LaxBi1−xLuO3 (x = 0.5)/KxNa1−xNbO3 (x = 0.5) heterojunction, pseudomorphic on KTaO3(001)
functional: an ML model of a dielectric-dependent hybrid + spin-orbit coupling
remark: this method failed a lab check
conduction-band edge of the second layer above that of the first layer: -1.87 eV

BaZrO3/Sr0.5Ca0.5Hf0.25Sn0.75O3 heterojunction, pseudomorphic on BaTiO3(001)
functional: an ML model of a dielectric-dependent hybrid + spin-orbit coupling
remark: this method failed a lab check
conduction-band edge of the second layer above that of the first layer: -0.04 eV

β-AlGaO3/β-(AlxGa1−x)2O3 (x = 0.75) heterojunction, pseudomorphic on β-Al1.25In0.5Ga0.25O3(−201)
functional: an ML model of a dielectric-dependent hybrid + spin-orbit coupling
remark: this method failed a lab check
conduction-band edge of the second layer above that of the first layer: 0.38 eV

β-(AlxGa1−x)2O3 (x = 0.75)/β-(AlxGa1−x)2O3 (x = 0.375) heterojunction, pseudomorphic on β-Al0.25Ga1.75O3(−201)
functional: an ML model of a dielectric-dependent hybrid + spin-orbit coupling
remark: this method failed a lab check
conduction-band edge of the second layer above that of the first layer: -0.65 eV

AgNbO3/LaGaO3 heterojunction, pseudomorphic on Ba0.5Ca0.5Hf0.75Ge0.25O3(001)
functional: an ML model of a dielectric-dependent hybrid + spin-orbit coupling
remark: this method failed a lab check
conduction-band edge of the second layer above that of the first layer: 2.45 eV

Sr0.5Pb0.5Hf0.25Sn0.75O3/PbZrO3 heterojunction, pseudomorphic on LaScO3(001)
functional: an ML model of a dielectric-dependent hybrid + spin-orbit coupling
remark: this method failed a lab check
conduction-band edge of the second layer above that of the first layer: -0.53 eV

β-Al1.5Ga0.5O3/β-Al0.75In0.5Ga0.75O3 on β-Sc0.5In1.5O3(010)
functional: an ML model of a dielectric-dependent hybrid + spin-orbit coupling
remark: this method failed a lab check
conduction-band edge of the second layer above that of the first layer: -1.11 eV

KTaxSb1−xO3 (x = 0.5)/KTaxNb1−xO3 (x = 0.25) heterojunction, pseudomorphic on K0.5Na0.5Nb0.5Sb0.5O3(001)
functional: an ML model of a dielectric-dependent hybrid + spin-orbit coupling
remark: this method failed a lab check
conduction-band edge of the second layer above that of the first layer: -1.78 eV

SrZrxSn1−xO3 (x = 0.25)/YScO3 heterojunction, pseudomorphic on Ba0.5Ca0.5Hf0.75Ge0.25O3(001)
functional: an ML model of a dielectric-dependent hybrid + spin-orbit coupling
remark: this method failed a lab check
conduction-band edge of the second layer above that of the first layer: 1.79 eV

β-AlxIn1−xGaO3 (x = 0.75)/β-(AlxGa1−x)2O3 (x = 0.625) heterojunction, pseudomorphic on β-Ga2O3(001)
functional: an ML model of a dielectric-dependent hybrid + spin-orbit coupling
remark: this method failed a lab check
conduction-band edge of the second layer above that of the first layer: 0.65 eV

PbTiO3/PbHfO3 on SrTiO3(001)
functional: an ML model of a dielectric-dependent hybrid + spin-orbit coupling
remark: this method failed a lab check
conduction-band edge of the second layer above that of the first layer: 0.46 eV

β-(AlxGa1−x)2O3 (x = 0.375)/β-AlInxGa1−xO3 (x = 0.5) heterojunction, pseudomorphic on β-Al0.5Ga1.5O3(001)
functional: an ML model of a dielectric-dependent hybrid + spin-orbit coupling
remark: this method failed a lab check
conduction-band edge of the second layer above that of the first layer: -0.56 eV

CaTiO3/BiAlxGa1−xO3 (x = 0.5) heterojunction, pseudomorphic on LaAlO3(001)
functional: an ML model of a dielectric-dependent hybrid + spin-orbit coupling
remark: this method failed a lab check
conduction-band edge of the second layer above that of the first layer: 0.20 eV

β-Al1.25In0.5Ga0.25O3/β-Al0.5In0.5GaO3 on β-Al0.5In0.25Ga1.25O3(010)
functional: an ML model of a dielectric-dependent hybrid + spin-orbit coupling
remark: this method failed a lab check
conduction-band edge of the second layer above that of the first layer: -0.50 eV

KNbO3/Ba0.5Pb0.5Hf0.5Ti0.5O3 heterojunction, pseudomorphic on Sr0.5Ca0.5HfO3(001)
functional: an ML model of a dielectric-dependent hybrid + spin-orbit coupling
remark: this method failed a lab check
conduction-band edge of the second layer above that of the first layer: 1.17 eV

SrHfxTi1−xO3 (x = 0.5)/CaGeO3 heterojunction, pseudomorphic on K0.5Na0.5NbO3(001)
functional: an ML model of a dielectric-dependent hybrid + spin-orbit coupling
remark: this method failed a lab check
conduction-band edge of the second layer above that of the first layer: -1.09 eV